formula	space group	case	method	defect formation energy [eV]
Cs5Y	Cmmm	neutral Y vacancy, Y-rich	ML-DFT-r2SCAN	0.37
YTi4N6	Cmcm, No. 63	neutral N-site vacancy, N-rich conditions	ML-DFT-r2SCAN	2.81